Surrogate-model predictions

Task: estimate the ML-predicted HSE06 hybrid DFT result for an In–P defect pair (In_Ge–P_O) in quartz-type GeO2.
Answer: binding energy (positive if they attract) (In_Ge(-1) + P_O(-1) → In_Ge–P_O(-2)) -0.53 eV

Task: estimate the ML-estimated HSE06 hybrid DFT result for Mg on B's site next to a vacancy of N in BN in F-43m (remark: shallow levels aren't counted).
Answer: transition level above valence band (-1/-2) 5.23 eV